| crystal | method | remark | φBn [eV] |
|---|---|---|---|
| Tb(10-11) contact on ZnAl2Te4(100) | ML-r2SCAN+rVV10 with HSE06 band edges | this method failed a lab check; 4f levels left out | 1.0 |
| Pnma Co2Si(100) on I41/a BaWO4(001) | ML-r2SCAN+rVV10 with HSE06 band edges | this method failed a lab check | 1.8 |
| P4/mmm TiAl(101) on C2/m Ga2O3(100) | ML-r2SCAN+rVV10 with HSE06 band edges | this method failed a lab check | 0.1 |
| V3Si(110) contact on LuNbO4(110), lattice match 3 | ML-r2SCAN+rVV10 with HSE06 band edges | this method failed a lab check | 0.9 |